Estimates, from a fitted model

For each compound: ML-estimated compression modulus [gigapascals]; ML-estimated enthalpy of formation [eV/atom]; ML-estimated hardness [GPa]; ML-estimated volume per atom [Å³ per atom]; ML-estimated melting point [kelvins]
BePtS3: 68 -0.66 4.59 17.17 1245
MnCuSb0.75As0.25: 63 -0.12 2.96 17.87 1085
nitrogen trifluoride (NF3): 3.8 -0.56 0.56 15.70 76.7
NdAl0.93Ge0.294C0.686: 100 -0.60 5.01 18.77 1860
lanthanum yttrium scandium oxide LaY0.5Sc0.5O3: 150 -3.88 7.8 14.29 2568
Li1.8Cs0.2AlNiCl7: 19 -1.74 1.56 22.3 705
intermetallic Nb3Sn7: 100 -0.20 3.57 22.3 1383
LiAs3O8: 80 -1.57 6.3 11.05 1073
MgGeSb2: 49 -0.16 3.46 30.4 771
Fe1.664Ni0.206As2Cu0.4Au0.6: 110 -0.14 4.35 15.49 1081
strontium copper iridium oxide SrCu3Ir4O12: 230 -1.11 11.5 10.64 1514
rhombohedral Na2MgSi2O6 (R-3): 78 -2.92 6.1 12.08 1424
Mg2.94Hg0.06Bi0.995Sb0.995S0.01: 44 -0.42 0.66 26.6 1107
Bi2S2Se: 43 -0.32 1.24 26.5 988
magnesium bromate (Mg(BrO3)2): 21 -0.62 2.77 14.64 599
intermetallic Al28Cd3Cu6Pt5: 110 -0.38 7.4 16.27 1157